Machine-learning estimates, not calculations

Compound & Theory & Remark & W_sep [J m⁻²] \\
\hline
cubic YMg(111)/orthorhombic platinum digermanide (101) & surrogate r2SCAN+rVV10 & - & 3.03 \\
Pmmn Cu3Al(100) on Cmcm YGe(001) & surrogate r2SCAN+rVV10 & - & 2.08 \\
cubic TmAu(110)/orthorhombic lanthanum indate (100) & surrogate r2SCAN+rVV10 & this method failed a lab check: work of separation & 2.28 \\
vanadium pentoxide (001) (shcherbinaite type) with a platinum(001) overlayer & surrogate r2SCAN+rVV10 & this method failed a lab check: a work of adhesion's change between two substrates & 0.81 \\
cubic yttrium phosphide (100)/hexagonal zirconium(0001) & surrogate r2SCAN+rVV10 & - & 2.4 \\
chalcopyrite magnesium germanium arsenide (001)/antiperovskite K3OI(100) & surrogate r2SCAN+rVV10 & - & 1.08 \\
cubic HoTl(111)/tetragonal SrTiN2(001) & surrogate r2SCAN+rVV10 & this method failed a lab check: work of separation & 1.22 \\
F-43m CuI(111)B on R-3m Bi2Se3(0001) & surrogate r2SCAN+rVV10 & - & 0.24 \\